Approximate values from a learned model for real and hypothetical materials (not calculations):

When Sc4Hf8Ta4Sb15 in P2/m is calculated with ML-r²SCAN, the bulk modulus K is 104 GPa.
We ran ML-r²SCAN on NbNiAl2 in P4/mmm and found that its E$_f$ is -0.51 eV atom⁻¹.
When Ba2N2At in C2/c is calculated with ML-r²SCAN, the estimated band gap is 0.00 eV.
We ran ML-r²SCAN with HSE06 band edges on the ZnO(10$\bar{1}$0)/RuGa interface (remark: this method failed a lab check) and found that its E$_c$ − E$_F$ at the interface is -0.02 eV.
When the (120) surface of Ta3P in P42/n is calculated with ML-r²SCAN, the workfunction is 3.84 eV.
When Yb$_4$TiRuO$_{10}$ in C2/m, No. 12 is calculated with ML-r²SCAN, the E$_f$ is -3.07 eV atom⁻¹.
When Sb on Ge's site in TiPtGe in F-43m is calculated with ML-r²SCAN with HSE06 band edges (remark: further charges may be stable), the (0/-) thermodynamic transition level above the valence band edge is 1.56 eV.
We ran ML-r²SCAN with HSE06's shift on SiAlBO$_x$N$_y$ glass (Si:Al:B = 60:22:18, O:N = 40:60) (remark: a learned potential made the glass; this method failed a lab check) and found that its estimated optical band gap (Tauc) is 4.93 eV.
We ran ML-r²SCAN+U on BaDyBiO$_4$ in P2$_1$/c, No. 14 (remark: 4f levels left out) and found that its estimated band gap is 2.63 eV.
We ran ML-r²SCAN+rVV10 on the interface between La(111) and Ti-terminated Ti$_2$AlC(0001) (remark: this method failed a lab check) and found that its reversible work per unit area to separate the interface into two free surfaces is 2.83 J m-2.
When Y$_2$Mn$_2$Rh$_{15}$ in R$\bar{3}$m, No. 166 is calculated with ML-r²SCAN, the modulus of rigidity (G) is 86 GPa.
When Au(111) on Mg$_2$SiO$_4$(100) is calculated with ML-r²SCAN+rVV10 with HSE06 band edges (remark: this method failed a lab check), the E$_c$ − E$_F$ at the interface is 4.33 eV.